Predictions of a model fitted to DFT for possibly hypothetical materials:

At the ML-HSE06 hybrid DFT level, NAlSeBr4 in P-1 shows a predicted band gap Eg of 3.0 eV.
At the ML-HSE06 hybrid DFT level, YAl2O2F5 in I2_12_12_1 shows a predicted band gap Eg of 7.7 eV.
According to ML-HSE06 hybrid DFT, C10H8ClN3O4 in P-1 has a predicted band gap Eg of 2.9 eV.
At the ML-HSE06 hybrid DFT level, Ba3C2Se4N3F9 in P42/nnm shows a predicted band gap Eg of 3.0 eV.
At the ML-HSE06 hybrid DFT level, C2H12FFeN6O8Se2 in C2/c shows a predicted band gap Eg of 3.8 eV.
According to ML-HSE06 hybrid DFT, C15H16Si2N2Pd in P-1 has a predicted band gap Eg of 3.5 eV.
At the ML-HSE06 hybrid DFT level, Al2In4Cu6Hg3Te15 in R3m shows a predicted band gap Eg of 0.7 eV.
According to ML-HSE06 hybrid DFT, ZnBiMoF8 in P3m1 has a predicted band gap Eg of 3.8 eV.
According to ML-HSE06 hybrid DFT, HgZn5Te3S3 in Pmm2 has a predicted band gap Eg of 1.6 eV.
According to ML-HSE06 hybrid DFT, CuAu2TiSe4 in Pm has a predicted band gap Eg of 0.0 eV.
At the ML-HSE06 hybrid DFT level, Sc3TaO7 in P-1 shows a predicted band gap Eg of 5.1 eV.
According to ML-HSE06 hybrid DFT, Ba2Ni3O8 in C2/m has a predicted band gap Eg of 2.2 eV.
According to ML-DD-RSH-CAM with spin-orbit coupling, K2AsSbO6 in P23 has a predicted band gap Eg of 6.8 eV.
At the ML-HSEsol level, RbHfNb4P2S20 in P1 shows a predicted band gap Eg of 1.6 eV.
At the ML-HSE06 hybrid DFT level, Li6CdCl8 in Pc shows a predicted band gap Eg of 5.8 eV.
According to ML-HSE06 hybrid DFT, Y2ZrPt9 in Cm has a predicted band gap Eg of 0.0 eV.
At the ML-HSE06 hybrid DFT level, Rh2Ga2Sb in R-3m shows a predicted band gap Eg of 0.0 eV.
At the ML-HSE06 hybrid DFT level, Ti6Ge3Bi2Se3S6 in P2_1 shows a predicted band gap Eg of 0.0 eV.
At the ML-HSE06 hybrid DFT level, Hf2H3Ga2 in P2 shows a predicted band gap Eg of 0.0 eV.
At the ML-DD-RSH-CAM with spin-orbit coupling level, Ra2WO5 in P4mm shows a predicted band gap Eg of 5.7 eV.
According to ML-HSE06 hybrid DFT, In3SSe3 in C2/m has a predicted band gap Eg of 0.4 eV.
According to ML-HSE06 hybrid DFT, La2Zr2O7 in Imma has a predicted band gap Eg of 5.4 eV.
According to ML-HSE06 hybrid DFT, Cs2SnO2(O2) in Cmcm has a predicted band gap Eg of 3.9 eV.
According to ML-HSE06 hybrid DFT, Dy5Y3BiS9 in Cmce (remark: 4f levels left out) has a predicted band gap Eg of 0.0 eV.